| compound | space group | case | functional | remark | result |
|---|---|---|---|---|---|
| Sc5Si3 on AlGaSb2(110) | - | - | ML-r2SCAN with HSE06 band edges | this method failed a lab check | electron injection barrier 0.30 eV |
| Hf2MgTi10WC13 | Pn-3m, No. 224 | - | ML-r2SCAN | - | Drude plasma energy ħΩ_p 3.67 eV |
| Zr5Ge3 | P4/mmm, No. 123 | - | ML-r2SCAN | - | bulk modulus B 128 GPa |
| YAg2SbS4 | P2/m, No. 10 | yttrium on the silver site (Y_Ag), at the chemical potential limit most favorable to the defect | ML-r2SCAN with HSE06 band edges | further charges may be stable | defect formation energy at mid-gap 0.86 eV |
| (011)-oriented TaFeRh surface | Imma, No. 74 | - | ML-r2SCAN | - | surface energy σ 2.63 J/m2 |
| melt-quenched amorphous Zr19.5Al13.2W2.1O65.2 | - | - | ML-r2SCAN+rVV10 | a learned potential made the glass | tensile modulus 135 GPa |
| melt-quenched amorphous yttrium-germanium-boron-sulfur (48 at.% Y, 27 at.% Ge, 20 at.% B and 5 at.% S) | - | - | ML-r2SCAN+rVV10 | a learned potential made the glass | tensile modulus 74 GPa |
| junction between In0.1875Ga0.8125As0.4375P0.5625 and In0.1875Al0.3125Ga0.5Sb, strained to GaSb (001) | - | - | ML-HSE06+SOC | this method failed a lab check | CBM of In0.1875Al0.3125Ga0.5Sb relative to In0.1875Ga0.8125As0.4375P0.5625 0.87 eV |
| TaSi4C3 | R-3m, No. 166 | - | ML-r2SCAN | - | estimated band gap 0.00 eV |
| amorphous Sn0.9Lu0.1O1.95 on monolayer MoSe2 | - | - | ML-r2SCAN with hybrid band edges | a learned potential made the glass; this method failed a lab check | conduction band discontinuity (Sn0.9Lu0.1O1.95 relative to MoSe2) -1.54 eV |
| KNa(OH)2 | I4/mcm, No. 140 | - | ML-r2SCAN | - | estimated band gap 4.47 eV |
| (100)-oriented SrMgCl4 surface | P2/c, No. 13 | - | ML-r2SCAN | - | VBM depth below vacuum 7.86 eV |
| melt-quenched amorphous Al29.3W4.8Zr2.6O63.4 | - | - | ML-r2SCAN+rVV10 | a learned potential made the glass | formation energy relative to the pure elements -3.05 eV/atom |
| YInSb11Ir3S18 | C2/m, No. 12 | - | ML-r2SCAN+rVV10 | - | shear elastic modulus 26.0 GPa |
| K2Ca2SbP | P4mm, No. 99 | - | ML-r2SCAN+rVV10 | - | effective hole mass 3.5 mₑ |
| junction between Si1−xGex (x = 0.5) and InxAl1−xP (x = 0.375), strained to Ge (110) | - | - | ML-HSE06+SOC | this method failed a lab check | VBM of Si0.5Ge0.5 relative to In0.375Al0.625P 1.02 eV |